Estimates for ideal, clean interfaces

RuGa2(001) [Fddd] on Tl2O(0001) [R-3m]
functional: ML-predicted r2SCAN+rVV10
work of separation: 0.9 J/m²